ML-DFT-HSE06 predicts that a barium monovacancy (V_{Ba}) in barium samarium magnesium nitride (Ba2SmMgN3) in P-1 (remark: further charges may be stable; 4f levels left out) has a charge-state transition level (+/0) referenced to the VBM of 0.44 eV.

ML-DFT-r2SCAN predicts that ZrMoCr intermetallic in Imma has an estimated bandgap of 0.00 eV.

ML-DFT-HSE06 gives the fluorine self-interstitial (F_{i}) in tantalum oxide trifluoride in P2_1/c (remark: further charges may be stable) a charge-state transition level (0/-) referenced to the VBM of 2.45 eV.

ML-DFT-r2SCAN predicts that the (130) surface of Pr2Mg2Au in Cmmm has a r²SCAN adsorption energy of H of -0.84 eV.

ML-DFT-r2SCAN gives a pair of Ru_Y and Y_Ru antisite defects in YRuCu intermetallic in Imma (charge: 0) an E_f (close antisite pair) of 2.72 eV.

ML-DFT-r2SCAN gives amorphous LaCN (atomic ratio La:C:N = 67:28:5, mass density 2.650 g cm⁻³) (remark: a learned potential made the glass) a static dielectric constant of 18.6.

ML-DFT-r2SCAN predicts that Sr3Ag6Cd5 in Immm has an unscreened plasma frequency of 4.37 eV.

an ML model of an optimally tuned hybrid with spin-orbit coupling gives AgVTeO5 in P3 an estimated bandgap of 3.57 eV.

ML-r²SCAN on a learned potential's paths predicts that oxygen vacancy (V_{O}) diffusion in niobium molybdenum oxide (NbMo3O11) in R3m (path: the easiest) has a migration energy ΔE_m of 0.80 eV.

ML-DFT-HSE06 gives amorphous GaAlAsSbS (atomic ratio Ga:Al:As:Sb:S = 40:4:27:16:13) (remark: a learned potential made the glass) an estimated gap without tail states of 1.80 eV.

ML-r²SCANh gives bismuth vanadium sulfide (BiV2S4) in R-3m a ΔH_f of -0.94 eV atom⁻¹.

ML-DFT-PBEsol predicts that Zr4C3N in R-3m has a modulus of rigidity (G) of 181 GPa.

ML-HSE06 + spin-orbit coupling gives the interface of InGaSb (In fraction 0.4375) with HgCdSe (Hg fraction 0.3125), (001) orientation, at the in-plane lattice constant of InP (remark: this method failed a lab check) an electron barrier from the first layer into the second layer of -0.93 eV.

ML-r²SCAN+rVV10 gives Pnnm NiSb2 (110) grown on C2/c Cu6Sn5 (110) (remark: this method failed a lab check) a work of separation of 1.65 J m⁻².

ML-HSE06 + spin-orbit coupling predicts that In0.3125Al0.6875As/GaAs0.125P0.875 on In0.019Ga0.981As(110) (remark: this method failed a lab check) has a hole barrier from the first layer into the second layer of 0.08 eV.

ML-DFT-r2SCAN predicts that CaPdTe in P-6m2 has an incompressibility of 62 GPa.

ML-r²SCAN with HSE06's shift predicts that amorphous Si34.7Nb4.3O22.6N38.4 (remark: a learned potential made the glass; this method failed a lab check) has an estimated E_Tauc of 3.44 eV.

ML-DD-RSH-CAM predicts that Ge on As's site in In2AsP in P-4m2 (remark: further charges may be stable) has a charge-state transition level (+/0) referenced to the VBM of 0.01 eV.

ML-r²SCAN+rVV10 with HSE06 band edges gives cadmium substituting for indium (Cd_{In}) in indium gallium arsenide (InGa2As3) in Cc (growth conditions giving the lowest defect formation energy) (remark: further charges may be stable) an E_form (E_F at midgap) of 0.24 eV.

ML-r²SCAN+rVV10 gives amorphous Hf25.2Al9.8O65 (remark: a learned potential made the glass) an elastic modulus of 155 GPa.

ML-r²SCAN+rVV10 predicts that amorphous Al22.9P8.6Si4.3O64.3 (remark: a learned potential made the glass) has a mass per unit volume of 2.75 g/cm3.

ML-r²SCAN+rVV10 predicts that Li2GaBS4 in I-4 has an estimated bandgap of 3.39 eV.

ML-r²SCAN+rVV10 predicts that amorphous AsTeSe (atomic ratio As:Te:Se = 33:42:25) (remark: a learned potential made the glass) has an elastic modulus of 17.4 GPa.

ML-r²SCAN+U gives yttrium scandium oxide (YScO4) in I4_122 an effective mass of holes of 2.01 m_0.